Estimates, from a fitted model

# ML-estimated volume per atom [Å³]; ML-estimated melting point [kelvin]
Ti9Sn4Nd11 | 26, 1400
CuCe2Ca | 33, 800
RbKH3 | 21, 720
Cd4H2O2NSI | 17.9, 1000
CsLi4F5 | 12.9, 940
Li2SnH6S6 | 17.1, 600
Al1.19In2.81Sb3As | 31, 970
Dy6FeBi2 | 27, 1600
AlCuH8Tc4Cl4 | 13.6, 670
H5BeC4SO3F3 | 10.8, 390
Ga8Y3Ba6Br3O21 | 17.0, 1900
H2S2N5 | 13.3, 330
CsYSeO3Cl2 | 24, 1000
K2Ba2O12S3 | 15.0, 1100
ScSrSi4N7 (P6_3mc) | 11.0, 2300
SiLi4O4 | 9.2, 1500
Na3TeHO4 | 14.0, 890
Fe2Mg2Si5HO15 | 10.7, 1500
PtCoEu2Sr2O8 | 13.3, 1800
NaH8C5SeNS3 | 13.4, 490
Mn2V2Se2O11 | 13.1, 980
PbIr2Tm | 18.6, 2000
CoH6C6N4O2 | 11.0, 540
Cu2Ca | 18.4, 980
Lu2NGe2 | 17.7, 1800
Mo2Li2Sr6N8O | 16.2, 1600
As2C12S2F21 | 13.9, 300
Gd2Ba3Si3 (P6_3/mmc) | 31, 1500
Nb8Na3Rb3P5O35 | 14.1, 1400
ZnB12Sb2S18O6F12 (P-1) | 17.6, 620
Na5Ga16Au9.2Ag0.8 | 18.7, 790
ZnYbSi | 19.6, 1400